{"compound": "amorphous Pd69Y24La7 oxynitride with 23% N", "method": "ML-DFT-r2SCAN", "remark": "a learned potential made the glass", "predicted gap with tail states [eV]": 2.11}
{"compound": "amorphous germanium-silicon-arsenic-selenium (8 at.% Ge, 11 at.% Si, 37 at.% As and 44 at.% Se)", "method": "ML-DFT-HSE06", "remark": "a learned potential made the glass", "predicted gap without tail states [eV]": 2.13}
{"compound": "amorphous As oxynitride with 23% N", "method": "ML-DFT-r2SCAN", "remark": "a learned potential made the glass", "predicted gap with tail states [eV]": 2.49}
{"compound": "amorphous Se14Te86", "method": "ML-r2SCAN+D3", "remark": "a learned potential made the glass", "predicted gap without tail states [eV]": 0.85}